Estimated by a model fitted to DFT

Within ML-predicted r2SCAN+rVV10, hexagonal Ti2GaC(0001)/zinc-blende AlSb(100) (remark: this method failed a lab check: work of separation) is found to have an interface separation energy of 2.9 J m⁻². Within ML-predicted r2SCAN+rVV10, 413 MAX phase AlTi4N3(0001)/α-Pa(101) is found to have an interface separation energy of 4 J m⁻². P4/mmm NbIr(110) on Cmcm YGe3(021) was studied in ML-predicted r2SCAN+rVV10, where its interface separation energy equals 3.6 J m⁻². γ′-Cu3Al(021)/hexagonal ZnO(10-10) was studied in ML-predicted r2SCAN+rVV10 (remark: this method failed a lab check: work of separation), where its interface separation energy equals 1.78 J m⁻². rhombohedral PdCoO2(0001)/hexagonal CdS(0001)A was studied in ML-predicted r2SCAN+rVV10 (remark: this method failed a lab check: work of separation), where its interface separation energy equals 2.28 J m⁻². Within ML-predicted r2SCAN+rVV10, B-ended MgB2(0001) covered by Ir(111) (remark: this method has passed no lab check, and failed one on pairs that react) is found to have a work of interfacial separation per unit area of 4.92 J m⁻². Fm-3m LuN(100) on P42/mnm SnO2(110) was studied in ML-predicted r2SCAN+rVV10, where its interface separation energy equals 1.54 J m⁻². Within ML-predicted r2SCAN+rVV10, orthorhombic Ti3B4(001)/trigonal Ti2O(01-11) is found to have an interface separation energy of 2.41 J m⁻².